None of the values below was calculated or measured; each is a machine-learned estimate of what the named method would yield. Some random noise has been added.

Checked the ML-predicted r2SCAN interface segregation energy (referenced to the dopant inside the semiconductor, negative if the best interface site attracts it) for Al at a site normally held by Ge at the buried interface of La-covered Ge(110) (remark: an idealized interface) and got -0.65 eV.
Q: What is the ML-predicted r2SCAN segregation energy (final minus initial energy as the dopant leaves the semiconductor interior for the best interface site) for an interface between Rh2Si (Co2Si type) and Si(110) containing an extra Na atom between lattice sites (remark: an idealized interface)? A: -1.5 eV.
For the minimum segregation energy (interface minus semiconductor interior, at the most favourable site) for one Sb atom in place of a host Si atom at the interface of SiGe(100) with an overlayer of Pt2Si (ThH2 type) (remark: an idealized interface), the ML-predicted r2SCAN value is -0.2 eV.
For one N atom in place of a host Si atom placed at the La (fcc)-on-Si(110) interface (remark: an idealized interface), the dopant segregation energy at the ML-predicted r2SCAN level of theory is -3.48 eV.
